Machine-learning estimates for real and hypothetical materials (not calculations).

When a Ti₂Ga₃/GaN(10-10) Schottky contact is calculated with ML-DFT (r2SCAN), the specific interface energy γi is 0.95 J m⁻².

When a CuSe₂/AlAs(001) Schottky contact is calculated with ML-DFT (r2SCAN), the specific interface energy γi is 0.07 J m⁻².

We ran ML-DFT (r2SCAN) on a ScNi₂/H-terminated diamond(001) Schottky contact and found that its specific interface energy γi is 2.01 J m⁻².

We ran ML-DFT (r2SCAN) on a HfGa₃/ZnTe(001) Schottky contact and found that its specific interface energy γi is 0.83 J m⁻².

We ran ML-DFT (r2SCAN) on a TaRh₃/GaAs(110) Schottky contact and found that its specific interface energy γi is 0.75 J m⁻².

When a ZrPd₃/AlGaN₂(0001) Schottky contact is calculated with ML-DFT (r2SCAN), the specific interface energy γi is 1.62 J m⁻².

When MgAu on AlGaN2(10-10) is calculated with ML-DFT (r2SCAN), the specific interface energy γi is 1.19 J m⁻².

When an YCu₂/ZnSe(110) Schottky contact is calculated with ML-DFT (r2SCAN), the specific interface energy γi is -1.13 J m⁻².

When a TiPt₃/diamond(111) Schottky contact is calculated with ML-DFT (r2SCAN), the specific interface energy γi is 3.69 J m⁻².

When a HfSi₂/H-terminated diamond(001) Schottky contact is calculated with ML-DFT (r2SCAN), the specific interface energy γi is 1.74 J m⁻².

When a LaZn₄/InGaP₂(110) Schottky contact is calculated with ML-DFT (r2SCAN), the specific interface energy γi is -0.21 J m⁻².

We ran ML-DFT (r2SCAN) on WIr on BeTe(110) and found that its specific interface energy γi is 1.60 J m⁻².

When a VB/Si(110) Schottky contact is calculated with ML-DFT (r2SCAN), the specific interface energy γi is 1.72 J m⁻².

We ran ML-DFT (r2SCAN) on a Ti₃Ir/InP(001) Schottky contact and found that its specific interface energy γi is -0.42 J m⁻².

When a Sr/AlN(0001) Schottky contact is calculated with ML-DFT (r2SCAN), the specific interface energy γi is 1.32 J m⁻².

We ran ML-DFT (r2SCAN) on PtGa2 on AlAs(110) and found that its specific interface energy γi is 0.89 J m⁻².

When ErBi on GaSb(001) is calculated with ML-DFT (r2SCAN), the specific interface energy γi is 0.21 J m⁻².

When an IrSn/AlN(10-10) Schottky contact is calculated with ML-DFT (r2SCAN), the specific interface energy γi is 2.27 J m⁻².

We ran ML-DFT (r2SCAN) on a TaAl₃/InAs(110) Schottky contact and found that its specific interface energy γi is 1.22 J m⁻².

We ran ML-DFT (r2SCAN) on a Pd₂As/Si(111) Schottky contact, with interfacial O and found that its specific interface energy γi is -1.18 J m⁻².

When a Rh₃Se₈/Ga₂AsP(001) Schottky contact is calculated with ML-DFT (r2SCAN), the specific interface energy γi is 0.56 J m⁻².

We ran ML-DFT (r2SCAN) on a NbRh₃/BeTe(001) Schottky contact and found that its specific interface energy γi is 0.97 J m⁻².

We ran ML-DFT (r2SCAN) on a PdCu₃/BP(110) Schottky contact and found that its specific interface energy γi is 1.57 J m⁻².

When a TiCu/Ge(111) Schottky contact is calculated with ML-DFT (r2SCAN), the specific interface energy γi is -0.36 J m⁻².